All values below are estimates from a machine-learned model of what the named method would give, not calculations or measurements. Some random noise has been added.

In the case of the dopant-decorated vacancy GaBe2V in germanium, the cluster binding energy (isolated neutral vacancy and dopants minus the neutral cluster) from surrogate hybrid DFT (HSE06) is 2.4 eV.
The entry for N on Si's site next to Ta on Ge's site in zinc-blende SiGe (F-43m, an ordered alloy) records the surrogate hybrid DFT (HSE06) binding energy (positive if they attract) (between neutral defects) as about 2.4 eV.
For an interstitial Al atom at the junction of WSi₂ (MoSi2 type) and Ge(001) (remark: an idealized interface), the surrogate DFT (r2SCAN) interfacial segregation energy is -2.4 eV.
For the Y/SiGe(001) heterointerface hosting H at an interstitial site (remark: an idealized interface), we find the surrogate DFT (r2SCAN) solute segregation energy (energy with the dopant at its preferred interface site less that with it in the semiconductor) to be -1.5 eV.
Evaluating the association energy (energy cost of separating the pair) for neutral defects for a Na–Ni defect pair (Na_i–Ni_i) in Ge with surrogate hybrid DFT (HSE06) gives about 0.91 eV.
Here the interfacial dopant segregation energy for a single Nb interstitial at the interface of WNi₄ on Si(110) (remark: an idealized interface) is given by surrogate DFT (r2SCAN) as -1.7 eV.
The surrogate DFT (r2SCAN) value of the segregation energy per dopant atom for substitutional Sb on the Si site at the interface between Sc₃Si₅ (AlB2 type with ordered vacancies) and SiGe(001) (remark: an idealized interface) is about -1.6 eV.
Question: For an extra C atom between lattice sites sitting between the Er₃Si₅ (AlB2 type with ordered vacancies) film and the Ge(001) surface (remark: an idealized interface), what is the solute segregation energy (energy with the dopant at its preferred interface site less that with it in the semiconductor) in surrogate DFT (r2SCAN)? Answer: -3.1 eV.
